# Properties predicted by machine learning for known or invented materials

Calculations on the (10-10) facet of WRu (P-3m1) with ML-DFT (r2SCAN) yield a surface energy per unit area of 2.82 J/m^2.
Calculations on LaFeNi<sub>3</sub>Ag (P-6m2) with ML-DFT (r2SCAN) yield a rigidity modulus of 51 GPa.
With ML-r²SCAN and r²SCAN+rVV10, we obtain for Si<sub>2</sub>O<sub>3</sub>(CN<sub>2</sub>) (R32) a static dielectric constant ε<sub>0</sub> of 3.65.
Calculations on amorphous Al39Mg32Si29 oxide with ML-DFT (r2SCAN) (remark: a learned potential made the glass) yield an estimated electronic band gap taking tail states into account of 4.13 eV.
Calculations on TiAc deposited on a-Al<sub>2</sub>O<sub>3</sub> with ML-DFT (r2SCAN) (remark: a learned potential made the glass) yield a work of separation with slabs frozen at the interface geometry of 2.74 J/m^2.
With ML-r²SCAN with HSE06 band edges, we obtain for a ZrPd<sub>3</sub>/Si(111) Schottky contact (remark: this method failed a lab check) a Schottky barrier to the conduction band of 0.58 eV.
With ML-DFT (PBEsol), we obtain for Bi2Pt3 (I4/mmm) a bulk resistivity at room temperature of 24.6 micro-ohm cm.
Calculations on RbSmSiSe<sub>4</sub> (P2<sub>1</sub>2<sub>1</sub>2<sub>1</sub>) with ML-r²SCAN+rVV10 yield a bulk modulus K of 25.1 GPa.